compound  space group  system  theory  WF [eV]
Ta<sub>3</sub>Ti<sub>3</sub>Al<sub>4</sub>GaCo  Pm  (001) slab  ML-GGA-PBEsol  4.12
Ti<sub>5</sub>SiPb<sub>2</sub>  Pnma  (111) slab  ML-r2SCAN+rVV10  3.94